Machine-learning estimates (not first-principles results):

Crystal  Space group  Case  Functional  Result
Y₂NBr₃  C2/m, No. 12  temp. 300 K  ML-DFT-r2SCAN  lattice thermal conductivity (c) 1.8 W/(m K)
TiGe₂NbO₆  P1, No. 1  -  ML-DFT-r2SCAN  gap slope with pressure -38 meV/GPa
Ag₃Al₄Mg₂  P1̄, No. 2  -  ML-DFT-r2SCAN  cohesive energy with spin-orbit coupling 3.0 eV/atom
Ge₂OS₃  I4̄, No. 82  -  ML-DFT-r2SCAN  predicted least direct gap 3.1 eV
SrUSb2S8  P42/mbc  -  ML-r2SCAN+rVV10  distance to the next valence band of its spin 0.00 eV
Ca3TaNb2N6  C2/m  -  ML-DFT-r2SCAN  elastic constant (C66) 152 GPa
NaSm₃SnS₇  P6₃, No. 173  -  ML-DFT-r2SCAN  hole mass (in the ab plane) 1.4 m_e
Ni₃PdPt₁₂  P4/mmm, No. 123  -  ML-DFT-r2SCAN  cohesive energy with spin-orbit coupling 5.0 eV/atom
Cu₂MnSiTeSe₃  Pnma, No. 62  temp. 300 K  ML-DFT-r2SCAN  median free path (heat carriers) 81 nm
LuCu12  I4/mmm  -  ML-DFT-r2SCAN  width of hyperbolic range 0.00 eV
MgSn₆  P4/mmm, No. 123  -  ML-DFT-r2SCAN  colour CIELAB (L*) 91
SrYAgTe₂S  Cmcm, No. 63  -  ML-r2SCAN+rVV10  elastic constant (C66) 34 GPa
Mg₃AlP₃  Pnma, No. 62  -  ML-r2SCAN+rVV10  mean phonon frequency 250 cm-1
Cr(SeO₄)F  C2/c, No. 15  -  ML-r2SCAN+U  transverse sound speed 3.3 km/s
Ni5PtS8  F-43m  -  ML-DFT-r2SCAN  lead of parallel spins over the best other order 3 meV per magnetic atom
Ti₃Pt  P4/mmm, No. 123  -  ML-DFT-r2SCAN  absorption of a small sphere in water (700 to 1350 nm) 4.0 μm²/μm³